Compound & Space group & System & Method & Result \\
\hline
Mo$_{2}$GdSbO$_{9}$ & C2/c & at 300 K & ML-r2SCAN meta-GGA & lattice contribution to thermal conductivity in the isotopically pure limit 1.27 W/(m K) \\
CaMoN2 & P63/mmc & - & ML-r2SCAN+rVV10 & lattice contribution to the thermal conductivity at 300 K (directional average, single isotope per element, r2SCAN + BTE) 66 W/(m K) \\
Zn$_{4}$RbKCs$_{2}$Sb$_{4}$ & P$\bar{3}$m1 & at 300 K & ML-r2SCAN+rVV10 & lattice contribution to thermal conductivity in the isotopically pure limit 1.67 W/(m K) \\
AlFeMgTe$_{4}$ & P4$_{2}$/mbc & - & ML-r2SCAN+rVV10 & lattice contribution to the thermal conductivity at 300 K (directional average, single isotope per element, r2SCAN + BTE) 3.6 W/(m K) \\